Predictions of a model fitted to DFT for real and hypothetical materials (not simulated directly):

Formula  Symmetry  Theory  Estimated band gap [eV]
Tl2Br7Cl  P-1  ML-HSE06 hybrid DFT  2.19
ordered Mg0.5Cd0.5Te0.5Se0.5  R3m, rhombohedral  ML-DD-RSH-CAM with spin-orbit coupling  2.05
AlScZn2Se5  R3m, rhombohedral  ML-G0W0 with spin-orbit coupling  1.81
Cs2PbGd2Te4  P1  ML-HSE06 hybrid DFT  1.25
ordered Te0.6S0.4PN  Cmmm, orthorhombic  ML-HSE06 hybrid DFT  1.09
Cr3Ge2Te3H2Br  P-4, tetragonal  ML-HSE06 hybrid DFT  0.44
CuIrO4  Cmmm  ML-HSE06 hybrid DFT  0.00
FrRbPb2F6  Amm2  ML-HSE06 hybrid DFT  4.50